At the ML-r²SCAN+rVV10 level, FeNi3GaGe3 (space group Pm) shows a compression modulus of 142 GPa.